Estimates for ideal, clean interfaces

crystal  functional  remark  result
SrSn(010) on top of rhombohedral gallium oxide (0001)  ML-estimated r2SCAN+rVV10  this method failed a lab check: work of separation  interface separation energy 1.93 J/m^2
Cmcm YGe(111) on P63/mmc Mo2GaC(0001)  ML-estimated r2SCAN+rVV10  -  interface separation energy 3.64 J/m^2
Nb3Se4(11-20) on top of boron arsenide (111)B  ML-estimated r2SCAN+rVV10  this method failed a lab check: work of separation  interface separation energy 0.82 J/m^2
tetragonal molybdenum dioxide (001) on top of zirconium monotelluride (10-10)  ML-estimated r2SCAN+rVV10  -  interface separation energy 0.77 J/m^2
Ni5Ge3(110) on top of cadmium diphosphide (100)  ML-estimated r2SCAN+rVV10  this method failed a lab check: work of separation  interface separation energy 1.64 J/m^2
sodium(110) on top of Li2CeP2(0001)  ML-estimated r2SCAN+rVV10  this method failed a lab check: work of separation  interface separation energy 0.6 J/m^2
P41212 Ti5Si4(101) on P42/mnm SnO2(100)  ML-estimated r2SCAN+rVV10  this method failed a lab check: work of separation  interface separation energy 3.44 J/m^2
palladium monosilicide (111) with a nickel monoaluminide (110) overlayer  ML-estimated r2SCAN+rVV10  this method has passed no lab check, and failed one on pairs that react  work of interfacial separation per unit area 2.49 J/m^2
zirconium diboride (10-11) on top of cobalt monogermanide (001)  ML-estimated r2SCAN+rVV10  -  interface separation energy 3.88 J/m^2
Zr2Ni(110) on top of SrGeTeO6(0001)  ML-estimated r2SCAN+rVV10  this method failed a lab check: work of separation  interface separation energy 3.25 J/m^2
R-3m TlBiS2(10-11) on R-3m RbHoS2(10-11)  ML-estimated r2SCAN+rVV10  -  interface separation energy 0.89 J/m^2
Pm-3m CoAl(100) on Fm-3m NaCl(110)  ML-estimated r2SCAN+rVV10  this method failed a lab check: work of separation  interface separation energy 1.07 J/m^2
cubic niobium nitride (100) on top of strontium(0001)  ML-estimated r2SCAN+rVV10  -  interface separation energy 1.21 J/m^2
SrSn(111) on top of BaAu2O4(112)  ML-estimated r2SCAN+rVV10  this method failed a lab check: work of separation  interface separation energy 3.37 J/m^2
lithium nitride (10-10) on top of CaGeN2(110)  ML-estimated r2SCAN+rVV10  -  interface separation energy 1.2 J/m^2
ruthenium(10-11) on top of zinc(0001)  ML-estimated r2SCAN+rVV10  -  interface separation energy 3.8 J/m^2
iridium trifluoride (10-14) on top of gallium fluoride (10-14)  ML-estimated r2SCAN+rVV10  -  interface separation energy 2.78 J/m^2
mercury polonide (100) on top of ScRh3(100)  ML-estimated r2SCAN+rVV10  -  interface separation energy 2.81 J/m^2
cadmium tin phosphide (110) on top of NaInSe2(11-20)  ML-estimated r2SCAN+rVV10  -  interface separation energy 0.98 J/m^2
I41/amd YSi2(001) on R32 Ni3S2(10-11)  ML-estimated r2SCAN+rVV10  -  interface separation energy 2.18 J/m^2
molybdenum(110) on top of cubic gallium nitride (110)  ML-estimated r2SCAN+rVV10  this method failed a lab check: work of separation  interface separation energy 3.39 J/m^2
tantalum hemicarbide (0001) with a vanadium(110) overlayer  ML-estimated r2SCAN+rVV10  this method has passed no lab check, and failed one on pairs that react  work of interfacial separation per unit area 5.55 J/m^2
Nb3B2(100) on top of gallium antimonide (110)  ML-estimated r2SCAN+rVV10  this method failed a lab check: work of separation  interface separation energy 2.57 J/m^2
YNi2(110) on top of sodium(110)  ML-estimated r2SCAN+rVV10  -  interface separation energy 1.3 J/m^2
tantalum carbide (100) on top of lanthanum vanadate (001)  ML-estimated r2SCAN+rVV10  this method failed a lab check: work of separation  interface separation energy 1.48 J/m^2
potassium tantalate (110) on top of gallium(III) selenide (010)  ML-estimated r2SCAN+rVV10  -  interface separation energy 0.98 J/m^2
PtSn2(111) on top of RbTmO2(10-14)  ML-estimated r2SCAN+rVV10  this method failed a lab check: work of separation  interface separation energy 0.67 J/m^2
F-43m GaAs(110) on Cmme Pb2OClF(010)  ML-estimated r2SCAN+rVV10  -  interface separation energy 0.55 J/m^2
niobium arsenide (103) on top of lithium telluride (111)  ML-estimated r2SCAN+rVV10  this method failed a lab check: work of separation  interface separation energy 0.57 J/m^2
indium bismuthide (001) on top of bismuth oxyiodide (001)  ML-estimated r2SCAN+rVV10  this method failed a lab check: work of separation  interface separation energy 0.2 J/m^2
Ta-ended ditantalum boride (001) with a calcium(111) overlayer  ML-estimated r2SCAN+rVV10  this method has passed no lab check, and failed one on pairs that react  work of interfacial separation per unit area 2.17 J/m^2
P63/mmc Ru(10-10) on P42/mnm TaO2(110)  ML-estimated r2SCAN+rVV10  -  interface separation energy 2.44 J/m^2